A machine-learned model estimated all of the following values to approximate the stated functional; they are not calculations or measurements. Some random noise has been added.

Estimated neutral binding energy (referenced to the two isolated neutral defects, positive if pairing is favoured) for As on the C sublattice and the P_C substitutional defect on neighbouring sites in 4H-SiC (estimated HSE06): about 1.06 eV.
In the estimated r2SCAN description of substitutional N on the Si site in the interfacial region of Ir2Si/Si(111) (remark: an idealized interface), the segregation energy is -1.25 eV.
Result for an interstitial N atom paired with a single Ag interstitial at nearest-neighbour distance in 3C-SiC, estimated HSE06 level, pair binding energy (energy of the isolated neutral defects minus that of the neutral pair): 2.24 eV.
In this work, the defect-pair binding energy for one Zn atom in an interstitial position and interstitial Nb side by side in SiC (F-43m) (remark: all defects neutral) at the estimated HSE06 level is 1.4 eV.
If you need the relaxed separation work for Cd(0001) on RhSi(001) (FeSi structure) with 3.7 atoms of Cl per square nanometre where the two meet (remark: this method has passed no lab check, and failed one on pairs that react), estimated r2SCAN+rVV10 gives 1.2 J/m².
